# Machine-learning estimates for known or invented materials (not calculations)

With ML-r2SCAN+U, we obtain for triclinic Be$_{2}$Fe$_{3}$VP$_{6}$O$_{24}$ [P1] an energy distance to the next-lowest conduction band with the same spin orientation of 0.0 eV. With ML-r2SCAN+U, we obtain for Ag2Mn3(As2O7)2 [P-1] an energy distance to the next-lowest conduction band with the same spin orientation of 1.6 eV. Calculations on monoclinic calcium strontium iridium oxide (Ca$_{2}$SrIrO$_{6}$) [C2/m] with ML-r²SCAN yield an energy distance to the next-lowest conduction band with the same spin orientation of 0.3 eV. Calculations on RbCoF3 [Cmcm] with ML-r2SCAN+U yield an energy distance to the next-lowest conduction band with the same spin orientation of 0.0 eV. Calculations on triclinic Cu$_{2}$BiPO$_{6}$ [P$\bar{1}$] with ML-r²SCAN yield an energy distance to the next-lowest conduction band with the same spin orientation of 0.0 eV. Calculations on triclinic magnesium manganese oxide (MgMn$_{4}$O$_{8}$) [P$\bar{1}$] with ML-r2SCAN+U yield an energy distance to the next-lowest conduction band with the same spin orientation of 0.3 eV. Calculations on SrLaNiGaO5 [Cc] with ML-r²SCAN yield an energy distance to the next-lowest conduction band with the same spin orientation of 0.4 eV. With ML-r2SCAN+rVV10, we obtain for tetragonal zinc manganese indium selenide (ZnMnIn$_{4}$Se$_{8}$) [P$\bar{4}$] an energy distance to the next-lowest conduction band with the same spin orientation of 0.8 eV. Calculations on monoclinic iridium fluoride (IrF$_{4}$) [P2$_{1}$/c] with ML-r2SCAN+rVV10 yield an energy distance to the next-lowest conduction band with the same spin orientation of 0.0 eV. With ML-r²SCAN, we obtain for triclinic HgNiSe$_{4}$C$_{4}$N$_{4}$ [P$\bar{1}$] an energy distance to the next-lowest conduction band with the same spin orientation of 0.1 eV. With ML-r2SCAN+U, we obtain for rhombohedral manganese chromium titanium oxide (MnCr$_{2}$TiO$_{6}$) [R3] an energy distance to the next-lowest conduction band with the same spin orientation of 0.0 eV. With ML-r²SCAN, we obtain for monoclinic sodium neptunium oxide (Na$_{2}$NpO$_{3}$) [C2/m] an energy distance to the next-lowest conduction band with the same spin orientation of 0.0 eV. With ML-r2SCAN+rVV10, we obtain for triclinic S$_{8}$H$_{16}$CuN$_{8}$Pt [P$\bar{1}$] an energy distance to the next-lowest conduction band with the same spin orientation of 1.0 eV. With ML-r²SCAN, we obtain for orthorhombic cerium yttrium nitride (Ce$_{3}$YN$_{7}$) [Amm2] an energy distance to the next-lowest conduction band with the same spin orientation of 0.0 eV. With ML-r2SCAN+rVV10, we obtain for orthorhombic lanthanum ruthenium telluride (La$_{3}$RuTe$_{6}$) [Cmc2$_{1}$] an energy distance to the next-lowest conduction band with the same spin orientation of 0.0 eV. With ML-r²SCAN, we obtain for La3MnAlS7 [#173] an energy distance to the next-lowest conduction band with the same spin orientation of 0.0 eV. With ML-r2SCAN+U+rVV10, we obtain for triclinic Na$_{3}$Tl$_{3}$Ge$_{6}$MoCl$_{27}$ [P$\bar{1}$] an energy distance to the next-lowest conduction band with the same spin orientation of 0.3 eV. With ML-r2SCAN+U+rVV10, we obtain for monoclinic cadmium manganese bromide (Cd$_{5}$MnBr$_{12}$) [C2/m] an energy distance to the next-lowest conduction band with the same spin orientation of 0.5 eV. With ML-r2SCAN+U, we obtain for triclinic CrP$_{2}$Se$_{7}$ [P$\bar{1}$] an energy distance to the next-lowest conduction band with the same spin orientation of 0.1 eV. With ML-r2SCAN+rVV10, we obtain for trigonal cesium gadolinium yttrium selenide (Cs$_{2}$GdYSe$_{4}$) [P$\bar{3}$m1] an energy distance to the next-lowest conduction band with the same spin orientation of 0.0 eV. With ML-r2SCAN+rVV10, we obtain for rhombohedral MoSe$_{2}$O$_{5}$ [R$\bar{3}$] an energy distance to the next-lowest conduction band with the same spin orientation of 0.2 eV. Calculations on NdMn9VAg6As12O45 [P-1] with ML-r2SCAN+U yield an energy distance to the next-lowest conduction band with the same spin orientation of 0.2 eV. With ML-r2SCAN+U+rVV10, we obtain for monoclinic lithium calcium manganese chloride (Li$_{2}$Ca$_{5}$Mn$_{2}$Cl$_{16}$) [C2/m] an energy distance to the next-lowest conduction band with the same spin orientation of 0.0 eV. With ML-r2SCAN+U, we obtain for Sr6Co7F26 [Cm] an energy distance to the next-lowest conduction band with the same spin orientation of 0.0 eV.